Estimates, from a fitted model

Columns: ML-estimated volume per atom [Å³]; ML-estimated bulk modulus [GPa]; ML-estimated melting point T_m [K]; ML-estimated formation energy [eV/atom]; ML-estimated rigidity modulus [GPa]
RbScTe2, 34 31.4 1448 -1.4 19.2
La33Co13B18Ge34, 19.9 93 1608 -0.75 49.2
Sr2La2ZnW2O12, 13.1 117 1730 -2.9 54
Pr3B4, 16.6 91 1822 -0.49 52
Sr2H14S3N10, 10.9 21.1 545 -0.22 11.0
KBaBe2B2O6F, 11.8 66 1458 -3.0 39.0
Sr5Ru14B10, 14.0 181 1967 -0.27 85
YbPrMg4Hg2Te9, 31 35.6 1233 -1.0 16.0
Tb2Te5O13, 14.9 60 1247 -1.9 33.3
PrWO4, 13.4 138 1865 -2.9 61
PbS2F, 21 33.8 800 -1.0 16.0
Cs0.01Rb0.99Zn2Ru2C4Cl2N24, 16.6 23.2 688 0.22 11.7
CsYP2H3CO10, 13.2 35.3 939 -2.3 18.5
rhombohedral FeI1.84Br0.16 [R-3m], 32 18.7 849 -0.44 9.5
SiCl3, 29 7.1 225 -1.3 3.80
Li2Ni(SeO4)2, 11.6 56 1055 -1.3 35.2
Ba7Sb23Ru44, 18.7 126 1691 -0.21 54
In3Pd1.9Ni0.1, 19.4 102 1175 -0.55 42.4
InBPbO4, 13.0 89 1410 -2.0 37.9
SrCdO2, 14.7 108 1936 -2.2 54
Na2RuF6, 13.4 38.4 891 -2.5 18.2
Sr2Gd0.99Ni0.01NbO6, 14.2 141 2470 -3.4 68
Cs0.2Rb1.8Cr5F17, 13.9 50 1239 -3.1 33.6
LuCd4Co, 20 83 1011 -0.17 35.9